Learned estimates of DFT results

Within ML-r2SCAN+rVV10, Cl2Gd2Ge in #164 is found to have an estimated energy gap of 0.31 eV.
Ni10SiY in #47 was studied in ML-r2SCAN, where its estimated energy gap equals 0.00 eV.